Estimated by a model fitted to DFT

We ran ML-r²SCAN+rVV10 on Ti<sub>5</sub>Al<sub>2</sub>C<sub>3</sub>(0001) [R-3m] on top of LiO(0001) [P6<sub>3</sub>/mmc] (remark: this method failed a lab check: work of separation) and found that its work of separation is 10.7 J m-2.
When RhSi(110) [P2<sub>1</sub>3] on top of BaTiO<sub>3</sub>(100) [P4mm] is calculated with ML-r²SCAN+rVV10 (remark: this method failed a lab check: work of separation), the work of separation is 1.6 J m-2.
When VRh<sub>3</sub>(100) [Pm-3m] on top of TaSb<sub>2</sub>(20-1) [C2/m] is calculated with ML-r²SCAN+rVV10, the work of separation is 3.1 J m-2.
We ran ML-r²SCAN+rVV10 on GeSe(001) [Pnma] on top of AlAs(100) [F-43m] and found that its work of separation is 1 J m-2.
We ran ML-r²SCAN+rVV10 on ZrO<sub>2</sub>(110) [Fm-3m] on top of HfZrO<sub>4</sub>(001) [P-1] [baddeleyite (001)] and found that its work of separation is 2 J m-2.
When TiN(001) with a CuZn(110) overlayer is calculated with ML-r²SCAN+rVV10 (remark: this method has passed no lab check, and failed one on pairs that react), the work of separation is 1.7 J m-2.
We ran ML-r²SCAN+rVV10 on FeNi<sub>3</sub>(100) [Pm-3m] on top of Sr<sub>2</sub>ZnN<sub>2</sub>(001) [I4/mmm] (remark: this method failed a lab check: work of separation) and found that its work of separation is 1 J m-2.
When LiGa(111) [Fd-3m] on top of NbN(10-11) [P-6m2] is calculated with ML-r²SCAN+rVV10, the work of separation is 2.5 J m-2.
When Pbcn Mo2C(101) on Fm-3m Co2MnGa(111) is calculated with ML-r²SCAN+rVV10, the work of separation is 4.8 J m-2.
When Nb<sub>5</sub>N<sub>6</sub>(10-10) [P6<sub>3</sub>/mcm] on top of Yb(100) [Fm-3m] is calculated with ML-r²SCAN+rVV10, the work of separation is 3 J m-2.
When TiAl(001) [P4/mmm] on top of Cu<sub>2</sub>S(101) [P4<sub>3</sub>2<sub>1</sub>2] is calculated with ML-r²SCAN+rVV10 (remark: this method failed a lab check: work of separation), the work of separation is 4 J m-2.
When P63mc CdS(10-10) on P21/m Zn3Mo2O9(001) is calculated with ML-r²SCAN+rVV10, the work of separation is 0.7 J m-2.